Output of a DFT surrogate for materials that may not exist

orthorhombic Ca8CoGe15Sb14 [Pma2]
functional: ML-r²SCAN
imaginary part of the interband dielectric function at 0.5 eV: 33.9

La2Ni4B [Pmma]
functional: ML-r²SCAN
imaginary part of the interband dielectric function at 0.5 eV: 63

orthorhombic yttrium gold silicide (Y5Au2Si2) [Cmce]
functional: ML-r²SCAN
imaginary part of the interband dielectric function at 0.5 eV: 59

Ca2Hf3Sn3Rh2 [C2/c]
functional: ML-r²SCAN
imaginary part of the interband dielectric function at 0.5 eV: 33.2

ZnAs16Pt7 [I4/mcm]
functional: ML-r²SCAN
imaginary part of the interband dielectric function at 0.5 eV: 9.5

orthorhombic gold tin antimonide (Au2SnSb) [Pmmn]
functional: ML-r²SCAN
imaginary part of the interband dielectric function at 0.5 eV: 82

LaPd2Cu3 [P6/mmm]
functional: ML-r²SCAN
imaginary part of the interband dielectric function at 0.5 eV: 65

In3Cu5 [P4/mmm]
functional: ML-r²SCAN
imaginary part of the interband dielectric function at 0.5 eV: 50

orthorhombic La2Os2Al intermetallic [Immm]
functional: ML-r²SCAN
imaginary part of the interband dielectric function at 0.5 eV: 49

tetragonal BiSb9P2 [P4/m]
functional: ML-r²SCAN
imaginary part of the interband dielectric function at 0.5 eV: 112

cubic copper nickel sulfide (CuNi5S8) [F-43m]
functional: ML-r²SCAN
imaginary part of the interband dielectric function at 0.5 eV: 46

NaInGe [F-43m]
functional: ML-r²SCAN
imaginary part of the interband dielectric function at 0.5 eV: 4.55